| Crystal | Space group | Theory | Remark | Estimated E_gap [eV] |
|---|---|---|---|---|
| vanadium bismuth palladium selenide (V4BiPd12Se15) | Amm2, #38 | ML-HSE | - | 0.00 |
| SbSiAs4Te3 | P-3 | ML-DD-r2SCANH with spin-orbit coupling | - | 0.97 |
| Lu2NiO6Si | P21/c, #14 | ML-HSE | - | 5.34 |
| Ba3GdNpO10Zr | P-3m1, #164 | ML-HSE | - | 2.79 |
| Ge3InNi12Rh12 | R-3, #148 | ML-HSE | - | 0.00 |
| NaNdO8Si3 | P-1, #2 | ML-HSE | 4f levels left out | 6.63 |
| potassium lead americium oxide (K3Pb2AmO6) | C2/m, #12 | ML-HSE | - | 1.64 |
| CaGa3LaOS6 | P21, #4 | ML-DD-RSH-CAM with spin-orbit coupling | - | 4.38 |